Approximate values: calculated results with some random noise added.

Estimated binding energy (positive if they attract) (between neutral defects) for the Na-Y pair (Na_Ca–Y_Ca) in alpha-CaF2 (approximate hybrid DFT (HSE06)): 8.66 eV.
Estimated transition level above valence band (+1/0) for Al on Hf's site next to Nb on Hf's site in monoclinic HfO2 (P21/c) (approximate hybrid DFT (HSE06)): about 0.81 eV.
The predicted binding energy (positive if they attract) (between neutral defects) for the As-Mn pair (As_N–Mn_Ga) in hexagonal GaN, using approximate hybrid DFT (HSE06), is 0.8 eV.
The approximate DFT (r2SCAN) transition level above valence band (+4/+2) for a sulfur divacancy (V_S–V_S) in zincblende ZnS is 0.0 eV.
